Estimates, from a fitted model

# ML-estimated highest optical phonon frequency [cm⁻¹]; ML-estimated volume per atom [Å³]
Cu2 Si1 | 339 12.76
As4 Ga1 Se8 (space group F-43m, no. 216) | 301 25.7
Ca3Mn0.98Ru1.02O7 (space group Cmc2_1, no. 36) | 728 11.74
As1 I1 Sr2 | 171 35.7
Rb2Ba2Si0.4Ge1.6O7 | 880 18.23
Nb1 Sc1 Zr1 | 224 21.9
Bi3 In4 Nd1 O12 | 641 13.91
TbSI | 293 32.8
BaNa3Se4 | 242 28.2
Mo2 O8 Rb2 Sr1 | 920 17.98
Ni1 O2 S1 (space group R-3m, no. 166) | 883 12.39
O8 P2 Tm1 Y1 | 1084 11.91
Ca1 O9 P2 S1 | 1361 13.17
V3.8Ge0.2 (space group Pm-3n, no. 223) | 323 13.67
Hg2 O4 Si1 | 960 13.71
Br1 Cd1 | 184 29.2
Nd0.16Eu0.84GaO3 | 695 11.69
Au3 Ni4 | 246 13.51
Dy4 O10 Pr1 V1 | 778 13.88
K3 O2 Ti1 | 525 23.4
Mo1 Ni1 S6 Sr2 | 445 20.7
TiScBi0.89Nd0.11PbO6 | 769 13.22
F6 Mn1 Sr2 | 445 14.49
Br6 Rb2 Zr1 (space group C2/c, no. 15) | 232 34.1